Output of a DFT surrogate for possibly hypothetical materials.

crystal, theory, remark, predicted Tauc gap [eV]
non-crystalline Ti0.7Bi0.3O1.85, ML-r2SCAN with HSE06's shift, a learned potential made the glass; this method failed a lab check, 3.68
non-crystalline As0.55Se0.45, ML-r2SCAN with HSE06's shift, a learned potential made the glass; this method failed a lab check, 1.35
amorphous Nb52Ta48 oxide, ML-r2SCAN with HSE06's shift, a learned potential made the glass; this method failed a lab check, 4.27
non-crystalline Sb0.44Se0.4Ge0.16, ML-r2SCAN with HSE06's shift, a learned potential made the glass; this method failed a lab check, 0.59
non-crystalline GaInSnOx (Ga:In:Sn = 46:32:22), ML-r2SCAN with HSE06's shift, a learned potential made the glass; this method failed a lab check, 2.48
non-crystalline S0.65Nb0.23W0.12, ML-r2SCAN with HSE06's shift, a learned potential made the glass; this method failed a lab check, 2.08
amorphous Se60Nb34Ti6 oxide, ML-r2SCAN with HSE06's shift, a learned potential made the glass; this method failed a lab check, 3.98
amorphous K60Ta40 oxide, ML-r2SCAN with HSE06's shift, a learned potential made the glass; this method failed a lab check, 4.92
amorphous Ni71Al29 oxynitride with 23% N, ML-r2SCAN with HSE06's shift, a learned potential made the glass; this method failed a lab check, 3.44
non-crystalline Sb0.6S0.27Nb0.13, ML-r2SCAN with HSE06's shift, a learned potential made the glass; this method failed a lab check, 0.56
non-crystalline Zr0.46Ti0.28Y0.14Hf0.12O1.93, ML-r2SCAN with HSE06's shift, a learned potential made the glass; this method failed a lab check, 4.41
non-crystalline zinc yttrium oxynitride (Zn0.75Y0.25O0.685N0.293), ML-r2SCAN with HSE06's shift, a learned potential made the glass; this method failed a lab check, 2.42
amorphous Co68B32 oxide, ML-r2SCAN with HSE06's shift, a learned potential made the glass; this method failed a lab check, 3.89
non-crystalline Se0.59Te0.41, ML-r2SCAN with HSE06's shift, a learned potential made the glass; this method failed a lab check, 0.82
non-crystalline Sn0.61Si0.23Mg0.16O1.84, ML-r2SCAN with HSE06's shift, a learned potential made the glass; this method failed a lab check, 3.02
non-crystalline Si0.44B0.25Zn0.2P0.11O1.73, ML-r2SCAN with HSE06's shift, a learned potential made the glass; this method failed a lab check, 5.62